# Values estimated by a neural network for possibly hypothetical materials (not calculations)

ML-r2SCAN + SOC predicts that NaCaCuI4 in P21/m has a spin-splitting parameter α of the conduction band of 0.0000 eV Å.